# Estimates from a network trained on simulations (not simulated directly)

ML-r2SCAN with HSE06's shift predicts that amorphous tantalum magnesium aluminum oxide (Ta₀.₅₇Mg₀.₃₆Al₀.₀₇O₁.₈₉) (remark: a learned potential made the glass; this method failed a lab check) has an estimated band gap energy by the Tauc method of 4.9 eV. ML-r2SCAN with HSE06's shift predicts that amorphous silicon bismuth germanium oxide (Si₀.₆₄Bi₀.₂₇Ge₀.₀₉O₁.₈₆₅) (remark: a learned potential made the glass; this method failed a lab check) has an estimated band gap energy by the Tauc method of 4.7 eV. ML-r2SCAN with HSE06's shift predicts that amorphous Hf37Si32Al19Y12 oxynitride with 50% N (remark: a learned potential made the glass; this method failed a lab check) has an estimated band gap energy by the Tauc method of 3.9 eV. ML-r2SCAN with HSE06's shift predicts that amorphous barium zirconium lanthanum lutetium oxide (Ba₀.₃₅Zr₀.₂₉La₀.₂₇Lu₀.₀₉O₁.₄₇) (remark: a learned potential made the glass; this method failed a lab check) has an estimated band gap energy by the Tauc method of 4.9 eV. ML-r2SCAN with HSE06's shift gives amorphous Mo78Bi15Hf7 oxide (remark: a learned potential made the glass; this method failed a lab check) an estimated band gap energy by the Tauc method of 3.9 eV. ML-r2SCAN with HSE06's shift predicts that a-Te-Hf-As (11 at.% Hf and 7 at.% As, balance Te) (remark: a learned potential made the glass; this method failed a lab check) has an estimated band gap energy by the Tauc method of 0.7 eV. ML-r2SCAN with HSE06's shift gives amorphous Si65Ca24B11 oxynitride with 8% N (remark: a learned potential made the glass; this method failed a lab check) an estimated band gap energy by the Tauc method of 6.2 eV. ML-r2SCAN with HSE06's shift gives amorphous Si94Zr6 oxynitride with 79% N (remark: a learned potential made the glass; this method failed a lab check) an estimated band gap energy by the Tauc method of 3.7 eV. ML-r2SCAN with HSE06's shift predicts that amorphous silicon hafnium boron oxide (Si₀.₅₆Hf₀.₂₄B₀.₂O₁.₉) (remark: a learned potential made the glass; this method failed a lab check) has an estimated band gap energy by the Tauc method of 6.4 eV. ML-r2SCAN with HSE06's shift predicts that amorphous Nb41Si24Hf22Al13 oxide (remark: a learned potential made the glass; this method failed a lab check) has an estimated band gap energy by the Tauc method of 4.5 eV. ML-r2SCAN with HSE06's shift gives a-Hf₂₄.₁Si₁₄.₁O₃₂.₈N₂₉.₁ (remark: a learned potential made the glass; this method failed a lab check) an estimated band gap energy by the Tauc method of 3.7 eV. ML-r2SCAN with HSE06's shift predicts that a-Y-Si-O (cation ratio Y:Si = 91:9) (remark: a learned potential made the glass; this method failed a lab check) has an estimated band gap energy by the Tauc method of 5.3 eV. ML-r2SCAN with HSE06's shift predicts that glassy 44.9Al$_{2}$O$_{3}$-40.6SiO$_{2}$-14.5MgO (mol%) (remark: a learned potential made the glass; this method failed a lab check) has an estimated band gap energy by the Tauc method of 5.8 eV. ML-r2SCAN with HSE06's shift gives amorphous hafnium lanthanum zirconium oxide (Hf₀.₅₁La₀.₄₄Zr₀.₀₅O₁.₇₈) (remark: a learned potential made the glass; this method failed a lab check) an estimated band gap energy by the Tauc method of 5.4 eV. ML-r2SCAN with HSE06's shift predicts that amorphous Hf51B38Y11 oxynitride with 45% N (remark: a learned potential made the glass; this method failed a lab check) has an estimated band gap energy by the Tauc method of 3.7 eV. ML-r2SCAN with HSE06's shift predicts that Ba-Nb amorphous alloy (14 at.% Nb, balance Ba) (remark: a learned potential made the glass; this method failed a lab check) has an estimated band gap energy by the Tauc method of 2.0 eV. ML-r2SCAN with HSE06's shift predicts that amorphous Mg41Al40Hf17Nb2 oxide (remark: a learned potential made the glass; this method failed a lab check) has an estimated band gap energy by the Tauc method of 5.2 eV. ML-r2SCAN with HSE06's shift predicts that a-Te-Se-Si (32 at.% Se and 20 at.% Si, balance Te) (remark: a learned potential made the glass; this method failed a lab check) has an estimated band gap energy by the Tauc method of 1.0 eV. ML-r2SCAN with HSE06's shift gives amorphous Ge20S57Te23 (remark: a learned potential made the glass; this method failed a lab check) an estimated band gap energy by the Tauc method of 1.4 eV. ML-r2SCAN with HSE06's shift gives a-Se-Ge-As-Te (31 at.% Ge, 20 at.% As and 16 at.% Te, balance Se) (remark: a learned potential made the glass; this method failed a lab check) an estimated band gap energy by the Tauc method of 0.9 eV. ML-r2SCAN with HSE06's shift predicts that amorphous Sb18Hf8Te74 (remark: a learned potential made the glass; this method failed a lab check) has an estimated band gap energy by the Tauc method of 0.7 eV. ML-r2SCAN with HSE06's shift gives amorphous Sb68B32 oxide (remark: a learned potential made the glass; this method failed a lab check) an estimated band gap energy by the Tauc method of 3.5 eV. ML-r2SCAN with HSE06's shift predicts that a-Se-As-Mg (44 at.% As and 5 at.% Mg, balance Se) (remark: a learned potential made the glass; this method failed a lab check) has an estimated band gap energy by the Tauc method of 1.5 eV. ML-r2SCAN with HSE06's shift predicts that amorphous aluminum zirconium hafnium oxide (Al₀.₅₂Zr₀.₃₂Hf₀.₁₆O₁.₇₄) (remark: a learned potential made the glass; this method failed a lab check) has an estimated band gap energy by the Tauc method of 5.5 eV. ML-r2SCAN with HSE06's shift predicts that a-Ti0.77Al0.23OxNy (N/(N+O) = 0.06) (remark: a learned potential made the glass; this method failed a lab check) has an estimated band gap energy by the Tauc method of 3.8 eV. ML-r2SCAN with HSE06's shift gives amorphous Si92Ni8 oxide (remark: a learned potential made the glass; this method failed a lab check) an estimated band gap energy by the Tauc method of 6.1 eV. ML-r2SCAN with HSE06's shift gives amorphous titanium aluminum oxide (Ti₀.₅₇Al₀.₄₃O₁.₇₈₅) (remark: a learned potential made the glass; this method failed a lab check) an estimated band gap energy by the Tauc method of 4.1 eV. ML-r2SCAN with HSE06's shift predicts that a-Zr₂₉Sc₉.₂O₄₂.₁N₁₉.₈ (remark: a learned potential made the glass; this method failed a lab check) has an estimated band gap energy by the Tauc method of 3.4 eV. ML-r2SCAN with HSE06's shift predicts that amorphous Hf63La22Sb15 oxide (remark: a learned potential made the glass; this method failed a lab check) has an estimated band gap energy by the Tauc method of 4.8 eV. ML-r2SCAN with HSE06's shift predicts that a-Sn-In-W-O (cation ratio Sn:In:W = 76:17:7) (remark: a learned potential made the glass; this method failed a lab check) has an estimated band gap energy by the Tauc method of 2.6 eV. ML-r2SCAN with HSE06's shift gives amorphous Si85Ga15 oxynitride with 74% N (remark: a learned potential made the glass; this method failed a lab check) an estimated band gap energy by the Tauc method of 4.4 eV. ML-r2SCAN with HSE06's shift gives a-Al₄₂.₉O₄₂.₉N₁₄.₃ (remark: a learned potential made the glass; this method failed a lab check) an estimated band gap energy by the Tauc method of 4.6 eV.